# Output of a DFT surrogate for known or invented materials

Crystal; Space group; Method; Plasma energy [eV]
Ir2TaScLa; I-4m2; ML-r²SCAN; 3.37
ZnNi2Y2; C2/c; ML-r²SCAN; 2.98
La2Sn4Al5; Immm; ML-r²SCAN; 4.36
RuAgNaBr6; Im-3m; ML-r2SCAN+rVV10; 1.13
ReErO4; Cmcm; ML-r²SCAN; 2.48
HfYPd2Ni2Al2; C2/m; ML-r²SCAN; 4.05
TaTiBi2Mo2P3; Pmm2; ML-r²SCAN; 2.43
Ga12In3Pt; P4/mmm; ML-r²SCAN; 7.68